(112) orthorhombic Ag3NbTe2S2 surface (Cmm2), from the bulk band edges
functional: ML-r2SCAN+rVV10
ionization potential: 4.92 eV

(10-1) monoclinic Ni2Zr3O8 surface (C2/m), from the bulk band edges
functional: ML-DFT (r2SCAN)
ionization potential: 6.35 eV

AlZn2VO6 (P-1), (011) surface, from the bulk band edges
functional: ML-hybrid DFT (HSE06)
ionization potential: 8.03 eV

(011) monoclinic C5H9NO surface (P21/c), from the bulk band edges
functional: ML-DFT (r2SCAN)
ionization potential: 5.58 eV